Estimates for ideal, clean interfaces

Within ML-r2SCAN+rVV10, the orthorhombic Ag2GeO3(001)/cubic BaS(100) interface is found to have a separation work of 1.22 J/m².

the tetragonal Ni3P(100)/tetragonal MoSi2(001) interface was studied in ML-r2SCAN+rVV10, where its separation work equals 3.59 J/m².

Fm-3m Rb2Se(110) on P-4m2 AlInP2(100) [zincblende (110)] was studied in ML-r2SCAN+rVV10, where its separation work equals 0.78 J/m².

Within ML-r2SCAN+rVV10, the cubic PrMg(110)/cubic SrF2(110) interface (remark: this method failed a lab check: work of separation) is found to have a separation work of 0.84 J/m².

the Pd(001)/IrSi(011) interface was studied in ML-r2SCAN+rVV10 (remark: this method has passed no lab check, and failed one on pairs that react), where its ideal work of separation (W_sep) equals 3.74 J/m².

Within ML-r2SCAN+rVV10, the Re(0001)/YVO4(110) interface (remark: this method failed a lab check: a work of adhesion's change between two substrates) is found to have an ideal work of separation (W_sep) of 1.14 J/m².

Within ML-r2SCAN+rVV10, the cubic ZrMo2(110)/cubic Pr2O3(110) interface (remark: this method failed a lab check: work of separation) is found to have a separation work of 2.22 J/m².

the cubic InAs(110)/cubic SrS(100) interface was studied in ML-r2SCAN+rVV10, where its separation work equals 0.5 J/m².

Ir(001) on PtSi(111) (MnP structure) was studied in ML-r2SCAN+rVV10 (remark: this method has passed no lab check, and failed one on pairs that react), where its ideal work of separation (W_sep) equals 4.23 J/m².

Within ML-r2SCAN+rVV10, Pm-3m YPd3(111) on P63/mmc NiSb(10-10) is found to have a separation work of 2.24 J/m².

Within ML-r2SCAN+rVV10, the cubic ScSe(100)/hexagonal TiSe(10-10) interface is found to have a separation work of 0.42 J/m².

the cubic Mo3Ge(100)/trigonal GeO2(10-11) interface was studied in ML-r2SCAN+rVV10 (remark: this method failed a lab check: work of separation), where its separation work equals 2.67 J/m².